Output of a DFT surrogate (not first-principles results):

- rhombohedral Ti5Al2C3 (0001)/orthorhombic SrGa2Te4 (010): ML-r²SCAN+rVV10 (remark: this method failed a lab check) work of separation 1.97 J/m²
- P63/mcm Ta5N6(0001) on P4/nmm SnO(001): ML-r²SCAN+rVV10 (remark: this method failed a lab check) work of separation 1.23 J/m²
- bcc Cs (110)/rhombohedral GeSb2Te4 (0001): ML-r²SCAN+rVV10 (remark: this method failed a lab check) work of separation 0.67 J/m²
- rhombohedral MoB2 (10-11)/orthorhombic AuSn4 (001): ML-r²SCAN+rVV10 (remark: this method failed a lab check) work of separation 2.30 J/m²
- orthorhombic Mo2C (111)/tetragonal InPS4 (100): ML-r²SCAN+rVV10 (remark: this method failed a lab check) work of separation 2.51 J/m²
- orthorhombic Y3Ge5 (010)/tetragonal HfSiS (001): ML-r²SCAN+rVV10 (remark: this method failed a lab check) work of separation 0.80 J/m²
- cubic AgBr (110)/cubic Ge (111): ML-r²SCAN+rVV10 (remark: this method failed a lab check) work of separation 1.20 J/m²
- cubic LiI (110)/cubic Si (100), coincidence cell 2: ML-r²SCAN+rVV10 (remark: this method failed a lab check) work of separation 0.63 J/m²
- P212121 BaSiO3(001) on Cmc21 Bi2GeO5(100): ML-r²SCAN+rVV10 (remark: this method failed a lab check) work of separation 1.00 J/m²
- M'-GdTaO4 (001)/tetragonal SnF4 (001): ML-r²SCAN+rVV10 (remark: this method failed a lab check) work of separation 0.75 J/m²
- olivine-type Ca2GeO4 (100)/monoclinic MgMoO4 (110): ML-r²SCAN+rVV10 (remark: this method failed a lab check) work of separation 0.89 J/m²
- monoclinic V2O5 (001)/trigonal La2O2S (0001): ML-r²SCAN+rVV10 (remark: this method failed a lab check) work of separation 0.49 J/m²